Estimates from a network trained on simulations for real and hypothetical materials (not first-principles results):

* bilayer Nb₂CuSe₄: ML-r2SCAN+rVV10 (remark: this method failed a lab check) interlayer separation energy 0.402 J m⁻²
* bilayer Mn(OH)₂: ML-r2SCAN+rVV10 (remark: this method failed a lab check) interlayer separation energy 0.568 J m⁻²
* bilayer Ti₂AsTe₂: ML-r2SCAN+rVV10 (remark: this method failed a lab check) interlayer separation energy 0.371 J m⁻²
* bilayer AgGaAs2Se6: ML-r2SCAN+rVV10 (remark: this method failed a lab check) interlayer separation energy 0.278 J m⁻²